ML-DFT (r2SCAN) gives AgGeBO4 in I-4 (at 300 K) a lattice thermal conductivity κ_pure of isotopically pure material of 6 W m⁻¹ K⁻¹. ML-r²SCAN+rVV10 predicts that Cd3B5TeAs3S5 in P-4m2 has a mean κ_lat at 300 K with no phonon–isotope scattering (r2SCAN phonon BTE) of 8 W m⁻¹ K⁻¹. ML-DFT (r2SCAN) gives BiRhO in P213 (at 300 K) a lattice thermal conductivity κ_pure of isotopically pure material of 13 W m⁻¹ K⁻¹. ML-DFT (r2SCAN) predicts that ZnPtP4 in Pbca (temperature: 300) has a mean κ_lat at 300 K with no phonon–isotope scattering (r2SCAN phonon BTE) of 18 W m⁻¹ K⁻¹. ML-r²SCAN+rVV10 gives RbNaSe in P4/nmm a mean κ_lat at 300 K with no phonon–isotope scattering (r2SCAN phonon BTE) of 1.8 W m⁻¹ K⁻¹. ML-DFT (r2SCAN) predicts that LuBi3O6 in P21/c (at 300 K) has a lattice thermal conductivity κ_pure of isotopically pure material of 1.4 W m⁻¹ K⁻¹. ML-r²SCAN+rVV10 gives Ca2SnGeTe4 in Cmmm (temperature: 300) a mean κ_lat at 300 K with no phonon–isotope scattering (r2SCAN phonon BTE) of 1.7 W m⁻¹ K⁻¹. ML-DFT (r2SCAN) predicts that Ca2ThN3 in P-1 (at 300 K) has a lattice thermal conductivity κ_pure of isotopically pure material of 4 W m⁻¹ K⁻¹. ML-DFT (r2SCAN) predicts that Pb4Sn2TaAsO13 in C2 (temperature: 300) has a mean κ_lat at 300 K with no phonon–isotope scattering (r2SCAN phonon BTE) of 1.0 W m⁻¹ K⁻¹. ML-DFT (r2SCAN) gives Ca23PdHf4O32 in Cmmm (temperature: 300) a mean κ_lat at 300 K with no phonon–isotope scattering (r2SCAN phonon BTE) of 7 W m⁻¹ K⁻¹. ML-DFT (r2SCAN) gives Zn2FeO2N in Cmc21 (temperature: 300) a mean κ_lat at 300 K with no phonon–isotope scattering (r2SCAN phonon BTE) of 29 W m⁻¹ K⁻¹. ML-DFT (r2SCAN) gives ZrTiSiO6 in P21/c (temperature: 300) a mean κ_lat at 300 K with no phonon–isotope scattering (r2SCAN phonon BTE) of 5 W m⁻¹ K⁻¹.